Machine-learning estimates, not calculations

ML-predicted r²SCAN+rVV10 predicts that AuCu3-type TmIn3(111)/orthorhombic Y4C5(010) has a work of separation (WoS) of 2.1 J m⁻².

ML-predicted r²SCAN+rVV10 gives hexagonal Pd2Si(11-21)/rock-salt ThSe(100) a work of separation (WoS) of 2 J m⁻².